Task: estimate the ML-r2SCAN+rVV10 result for CuInCl4 (space group Pna21) (at 300 K).
Answer: phonon thermal conductivity of the isotopically pure crystal 0.54 W/m·K

Q: What does ML-r2SCAN give for copper dissolved at low concentration in Co (space group P6_3/mmc)?
A: The enthalpy of solution from the pure element is 0.42 eV.

Q: What does ML-r2SCAN, quasi-harmonic to first order give for GaGeO3 (space group C2/c)?
A: The mean linear thermal expansion coefficient at room temperature from r2SCAN is 7.1 10⁻⁶/K.

Task: estimate the ML-r2SCAN result for Fe66Co26P8 glass (remark: a learned potential made the glass; the modulus is about 15% above a fully relaxed glass's).
Answer: E-modulus 152 GPa